Machine-learning estimates, not calculations

Compound & Method & Remark & Work of separation [J/m²] \\
\hline
P63/mmc Ta2GaC(0001) on P-3m1 Sb2Te(0001) & ML-r²SCAN+rVV10 & - & 1.95 \\
SnO$_{2}$(101) deposited on CaMg$_{2}$Sb$_{2}$(10$\bar{1}$1) & ML-r²SCAN+rVV10 & - & 1.41 \\
R-3 Pd20Te7(11-20) on P-6m2 ZrTe(11-20) & ML-r²SCAN+rVV10 & - & 2.12 \\
Ti$_{3}$SiC$_{2}$(10$\bar{1}$2) deposited on TaMoN(001) & ML-r²SCAN+rVV10 & - & 2.6 \\
HoS(100) deposited on ScPt$_{3}$(110) & ML-r²SCAN+rVV10 & - & 2.93 \\
Rh(111) deposited on LaP(100) & ML-r²SCAN+rVV10 & this method failed a lab check: work of separation & 2.82 \\
Hf$_{3}$AlN(021) deposited on Cu$_{2}$ZnGeSe$_{4}$(101) & ML-r²SCAN+rVV10 & this method failed a lab check: work of separation & 2.9 \\
Sc$_{5}$Ge$_{3}$(10$\bar{1}$1) deposited on BaTe$_{3}$(100) & ML-r²SCAN+rVV10 & this method failed a lab check: work of separation & 2.04 \\